Approximate values from a learned model for materials that may not exist (not first-principles results)

[ML-r2SCAN+rVV10] amorphous Ga14Te77Se9 (remark: a learned potential made the glass): Young's modulus = 20.8 GPa
[ML-r2SCAN+rVV10] Mo67B33 metallic glass (2.006 g/cm3) (remark: a learned potential made the glass): Young's modulus = 239 GPa
[ML-r2SCAN+rVV10] amorphous Si53P47 oxynitride with 30% N (remark: a learned potential made the glass): Young's modulus = 98 GPa
[ML-r2SCAN+rVV10] a-Si0.82Ca0.18O0.576N0.829 (remark: a learned potential made the glass): Young's modulus = 147 GPa
[ML-r2SCAN] Ta40Ti37Ni23 metallic glass (remark: a learned potential made the glass; the modulus is about 15% above a fully relaxed glass's): Young's modulus = 112 GPa
[ML-r2SCAN] amorphous P64N36 (remark: a learned potential made the glass; the modulus is about 15% above a fully relaxed glass's): Young's modulus = 78 GPa
[ML-r2SCAN+rVV10] a-Zn2Se58Nb40 (remark: a learned potential made the glass): Young's modulus = 52.1 GPa
[ML-r2SCAN] Fe41Ca36B16Al7 metallic glass (remark: a learned potential made the glass; the modulus is about 15% above a fully relaxed glass's): Young's modulus = 46.4 GPa
[ML-r2SCAN] Nb65Cu35 metallic glass (remark: a learned potential made the glass; the modulus is about 15% above a fully relaxed glass's): Young's modulus = 109 GPa
[ML-r2SCAN] amorphous Si70P30 (remark: a learned potential made the glass; the modulus is about 15% above a fully relaxed glass's): Young's modulus = 83 GPa
[ML-r2SCAN+rVV10] amorphous Hf90Y5Ti5 oxide (remark: a learned potential made the glass): Young's modulus = 148 GPa
[ML-r2SCAN+rVV10] amorphous 57.8HfO2–31.1WO3–11.1P2O5 (mol%) (remark: a learned potential made the glass): Young's modulus = 67 GPa